triclinic AgI(PO4)2 in P-1
functional: ML-DFT (r2SCAN)
formation energy: -1.4 eV/atom

zinc blende-structured BN (110)/Pt (001) interface
functional: ML-r2SCAN+rVV10 with HSE06 band edges
electron barrier: 3.3 eV

B1 KI (100)/trigonal La2O2Se (0001) junction
functional: ML-r2SCAN+rVV10
remark: this method failed a lab check
work of separation: 0.3 J/m²

amorphous Se82Sc18 oxide
functional: ML-DFT (r2SCAN)
remark: a learned potential made the glass
predicted gap with tail states: 3.2 eV

Mo3La gate electrode on SiO2
functional: ML-DFT (r2SCAN)
remark: a learned potential made the glass
unrelaxed work of separation: 2.0 J/m²

glassy Al0.74Ta0.26O1.15N0.4
functional: ML-r2SCAN+rVV10
remark: a learned potential made the glass
formation energy: -2.6 eV/atom

Hf6Pb3C4 in P-6m2
functional: ML-DFT (r2SCAN)
shear modulus: 74 GPa

bilayer Zn2In2Se5
functional: ML-r2SCAN+rVV10
remark: this method failed a lab check
work of separation: 0.38 J/m²